Estimated by a model fitted to DFT

| Formula | Theory | Remark | Result |
|---|---|---|---|
| PaAs(100) on an InSe(0001) [P63/mmc] substrate | ML-estimated r²SCAN+rVV10 | this method failed a lab check: work of separation | interface separation energy 0.62 J/m2 |
| P21/c Co2Al9(011) on P6/mmm MgB2(10-10) | ML-estimated r²SCAN+rVV10 | - | interface separation energy 3.62 J/m2 |
| Zn(0001) on Ta3N5(011) (pseudobrookite structure) | ML-estimated r²SCAN+rVV10 | this method failed its lab check | work of interfacial separation per unit area 0.96 J/m2 |
| Ta(111) on a Ta2N(0001) substrate | ML-estimated r²SCAN+rVV10 | - | interface separation energy 4.76 J/m2 |
| Ti2O(0001) on a SrBiO3(011) substrate | ML-estimated r²SCAN+rVV10 | this method failed a lab check: work of separation | interface separation energy 5.25 J/m2 |
| VNi3(112) on a TiAl3(112) substrate | ML-estimated r²SCAN+rVV10 | - | interface separation energy 4.29 J/m2 |
| AlInN2(010) [wurtzite (10-10)] on a Sr3Ti2O7(001) substrate | ML-estimated r²SCAN+rVV10 | - | interface separation energy 1.01 J/m2 |
| Zr5Al3C(10-11) on a Pm(0001) substrate | ML-estimated r²SCAN+rVV10 | - | interface separation energy 2.6 J/m2 |
| cubic ZnS(111)A on a Bi2Te3(0001) substrate | ML-estimated r²SCAN+rVV10 | - | interface separation energy 0.26 J/m2 |
| NbTe2(20-1) on a cubic TaN(100) substrate | ML-estimated r²SCAN+rVV10 | - | interface separation energy 1.39 J/m2 |
| I4/mmm NbPd3(001) on Pnma Sb2S3(100) | ML-estimated r²SCAN+rVV10 | this method failed a lab check: work of separation | interface separation energy 2.36 J/m2 |
| NiSb2(010) on a Ni3Si(100) substrate | ML-estimated r²SCAN+rVV10 | - | interface separation energy 2.68 J/m2 |
| CoGa(110) on a LaCd(110) substrate | ML-estimated r²SCAN+rVV10 | - | interface separation energy 2.57 J/m2 |
| TmAu(100) on a Nb3Pt(100) substrate | ML-estimated r²SCAN+rVV10 | - | interface separation energy 3.71 J/m2 |
| BaMoO3(100) on a ThNi2(0001) substrate | ML-estimated r²SCAN+rVV10 | - | interface separation energy 2.91 J/m2 |
| K(110) on a BaO(100) substrate | ML-estimated r²SCAN+rVV10 | this method failed a lab check: work of separation | interface separation energy 0.22 J/m2 |
| Si-terminated Mo3Si(110) (A15 structure) with an Al(001) overlayer | ML-estimated r²SCAN+rVV10 | this method has passed no lab check, and failed one on pairs that react | work of interfacial separation per unit area 2.45 J/m2 |
| VNi3(112) on an YPt3(111) substrate | ML-estimated r²SCAN+rVV10 | - | interface separation energy 4.06 J/m2 |
| ZrSi2(010) on an α-W(110) substrate | ML-estimated r²SCAN+rVV10 | - | interface separation energy 5.15 J/m2 |
| I4/mmm SrGa4(112) on Im-3m Na(100) | ML-estimated r²SCAN+rVV10 | - | interface separation energy 0.79 J/m2 |
| MoSi2(001) on an AlInP2(100) [zincblende (110)] substrate | ML-estimated r²SCAN+rVV10 | this method failed a lab check: work of separation | interface separation energy 1.7 J/m2 |
| TmIn3(100) on a PrBr3(11-20) substrate | ML-estimated r²SCAN+rVV10 | this method failed a lab check: work of separation | interface separation energy 0.57 J/m2 |
| Mo-terminated Mo3Si(001) (A15 structure) with a Be(0001) overlayer | ML-estimated r²SCAN+rVV10 | this method has passed no lab check, and failed one on pairs that react | work of interfacial separation per unit area 3.26 J/m2 |
| Ni3Si(111) on a VNi3(001) substrate | ML-estimated r²SCAN+rVV10 | - | interface separation energy 4.93 J/m2 |